PbCu6Mn2Te3O18 in P63/m; ML-r²SCAN+U; G-modulus: 59 GPa
monoclinic Nb2RuTe4 in C2/m; ML-DFT (PBEsol); G-modulus: 51 GPa
CrFe4Ga3 in Im-3m; ML-r2SCAN meta-GGA; G-modulus: 61 GPa
triclinic CsMn(CO3)2 in P-1; ML-r²SCAN+U+rVV10; G-modulus: 20.5 GPa